Calculated results with some random noise added

approximate HSE06 run on monoclinic HfO2, Y on Hf's site next to interstitial H finished: CBM-referenced depth of ε(+1/0) = 6.23 eV
approximate HSE06 run on Hf0.5Zr0.5O2 in hafnia's polar orthorhombic form, with Hf and Zr in alternate (001) planes, first-neighbour pair formed by a single La atom replacing Zr and the Ti_Hf substitutional defect finished: transition level below conduction band (-2/-3) = 0.49 eV
approximate HSE06 run on silicon, Sb-on-Si substitution in the first coordination shell of the As_Si substitutional defect finished: ε(+2/+1) measured down from the conduction band edge = 0.22 eV
approximate HSE06 run on 4H-SiC, Al on the Si sublattice directly beside an empty Si lattice site (remark: Al_Si–v_Si(+1) can rearrange into a lower defect; Al_Si–v_Si(0) can rearrange into a lower defect; Al_Si–v_Si can rearrange into a lower defect; at or just beyond a band edge in HSE06) finished: E_C − ε(+1/0) = 3.12 eV
approximate HSE06 run on wurtzite GaN, As on the N site paired with Li in place of one Ga atom (remark: As_N–Li_Ga can rearrange into a lower defect) finished: charge transition level (-1/-2) below the conduction band minimum = 1.11 eV